Learned estimates of DFT results

Compound	Symmetry	System	Method	Remark	Result
monoclinic NaAgI2O8	C2/m	-	ML-r2SCAN+rVV10	-	me* 0.55 mₑ
triclinic C10H10F2O6	P-1	-	ML-r2SCAN+rVV10	-	effective mass of a hole (m*h) 8.7 mₑ
monoclinic AlSiO3	P21	-	ML-r2SCAN meta-GGA	-	formation enthalpy -2.92 eV atom⁻¹
W	Pm-3n	dilute Se solute	ML-r2SCAN meta-GGA	-	solution energy E_sol (elemental solute reference) 2.69 eV
V(110) bonded to Ti-terminated CaTiO3(010)	-	-	ML-r2SCAN+rVV10 with HSE06 band edges	-	Schottky barrier height for electrons 0.25 eV
monoclinic Rb2Na2ZnHgGe2Te8	P21	-	ML-r2SCAN meta-GGA	-	r2SCAN electronic dielectric constant 6.69
orthorhombic Sr5Nb2O10	C2221	-	ML-r2SCAN meta-GGA	without LO-TO splitting	highest phonon wavenumber at q = 0 (without LO–TO splitting) 816 1/cm
cubic LaSe (lanthanum monoselenide)	Fm-3m	La hopping between interstitial positions, ion charge: 2, path: the easiest	ML-r2SCAN+rVV10 on a learned potential's paths	-	diffusion barrier 0.54 eV
cubic K2S (potassium sulphide)	Fm-3m	K-site Sr	ML-HSE06 hybrid DFT	further charges may be stable	(0/+) charge transition level above the VBM 3.32 eV
orthorhombic Tb3Mg2Cu4SbS10	C2221	antisite Cu on the Mg sublattice	an ML model of the study of a defect (r2SCAN, against HSE06's band edges)	further charges may be stable	defect formation energy for a midgap Fermi level, minimized over the allowed atomic chemical potentials -0.03 eV
AlGaAs2(100) [zincblende (110)]/LaN(100) junction	-	-	ML-r2SCAN+rVV10	this method failed a lab check	work of separation 1.07 J m⁻²
NiZn on AlGaN2(000-1)	-	-	ML-r2SCAN meta-GGA	-	interface energy 1.85 J m⁻²
monoclinic K6HfNp3Sn2S12	P2/m	-	ML-r2SCAN and r2SCAN+rVV10	-	high-frequency dielectric constant ε∞ 6.69
orthorhombic Ga8Al4SiAs11	Cmm2	-	ML-r2SCAN meta-GGA	-	bulk modulus B 72 GPa
AlN(10-10) with a PdAs2(110) overlayer	-	-	ML-r2SCAN+rVV10 with HSE06 band edges	this method failed a lab check	Schottky barrier height for electrons 2.92 eV
3C-SiC(100)/RuZn3 interface	-	-	ML-r2SCAN with HSE06 band edges	this method failed a lab check	Schottky barrier height for electrons 0.52 eV
monoclinic Ag2Cr3TaS8	P2/m	neutral S vacancy, S-rich chemical potentials	ML-r2SCAN meta-GGA	-	formation energy E_f 2.02 eV
Mg4Sn2VSbO13	P21	(001) surface	ML-r2SCAN meta-GGA	-	ionization potential (IP) 7.07 eV
Pd(111) bonded to ZnTiO3(10−14)	-	-	ML-r2SCAN+rVV10 with HSE06 band edges	-	Schottky barrier height for electrons 1.91 eV
GaP–InxGa1−xP (x = 0.8125) heterointerface, coherently strained to (110)-oriented ZnTe	-	-	ML-HSE06 + spin-orbit coupling	this method failed a lab check	band offset CBM(In0.8125Ga0.1875P) − CBM(GaP) 0.06 eV
Y7Cu16Gd8BTe32	Cm	-	ML-HSEsol	-	estimated E_gap 1.01 eV
HgCdSeS	R3m	La on Hg's site	ML-r2SCAN+rVV10 with HSE06 band edges	further charges may be stable	(0/+) charge transition level above the VBM 0.65 eV
hexagonal Ag (elemental silver)	P63/mmc	Fe in dilute solid solution	ML-r2SCAN meta-GGA	-	solution energy E_sol (elemental solute reference) 1.22 eV
orthorhombic BeInAlTiO6	P212121	-	ML-r2SCAN meta-GGA	-	bulk modulus B 201 GPa
film of SrF2(111) on Na2Te(111), fit 3	-	-	ML-r2SCAN+rVV10 with HSE06 band edges	-	band offset VBM(SrF2) − VBM(Na2Te) -4.94 eV
single-layer ZrS3 supported on Ta2Se	-	-	ML-r2SCAN+rVV10	-	work of separation without relaxation 0.35 J m⁻²
rhombohedral Li15B3Pb2O15	R3m	-	ML-r2SCAN meta-GGA	-	effective mass of a hole (m*h) 10.4 mₑ
rhombohedral Si2O(O2)3	R-3m	-	ML-r2SCAN meta-GGA	without LO-TO splitting	highest phonon wavenumber at q = 0 (without LO–TO splitting) 1391 1/cm
Ba3(CN2)2	P-3m1	-	ML-r2SCAN meta-GGA	without LO-TO splitting	highest phonon wavenumber at q = 0 (without LO–TO splitting) 2121 1/cm
Ti3MoN	Pm-3m	neutral N vacancy, N-rich	ML-r2SCAN meta-GGA	-	formation energy E_f 4.40 eV
3C-SiC(100)/MoNi3 interface	-	-	ML-r2SCAN meta-GGA	-	interface energy 1.28 J m⁻²
tetragonal Ca2Y3In2	I-42m	-	ML-r2SCAN meta-GGA	-	estimated E_gap 0.00 eV